Estimates, from a fitted model

Columns: ML-estimated enthalpy of formation [eV/atom]; ML-estimated volume per atom [Å³]
TaH5 (C2/m): 0.09, 7.30
CsAu$_{2}$ICl$_{6}$: -0.74, 29.8
InCu: -0.07, 17.74
BI2O3: -1.2, 18.93
NdB: -0.42, 19.11
In$_{2}$Ni: -0.20, 18.86
Cu$_{3}$SiH$_{4}$: 0.08, 9.07
Nb$_{7.43}$Ni$_{5.57}$: -0.20, 14.73
AgAlH2CO5: -1.7, 10.05
Cu$_{51}$Mn$_{14}$: 0.01, 12.55
CsErBr$_{4}$: -2.2, 36.9
TbHg2I5: -0.9, 38.8
cubic SmCs$_{3}$Cl$_{6}$ (Fm$\bar{3}$m): -2.5, 39.1
Li$_{16.42}$Si$_{2.8}$Ge$_{1.2}$: -0.27, 16.04
Ti$_{3}$Pt$_{2}$: -0.78, 15.96
CoRh$_{5}$: 0.02, 13.43
Ag$_{3}$CuSe$_{2}$: -0.17, 19.47
TbMo$_{3}$: 0.04, 18.14
Hf$_{0.03}$Zr$_{0.97}$Br$_{3.23}$: -1.6, 31.4
Dy$_{2}$Sb$_{2}$Ge: -1.0, 26.1
Fe0.99Ti0.01S1.33: -0.57, 16.62
tellurium(II) chloride (Pmmm): -0.50, 29.8
In$_{2}$Tc$_{2}$O$_{7}$: -1.8, 11.51
Gd$_{5}$B$_{3}$: -0.31, 21.6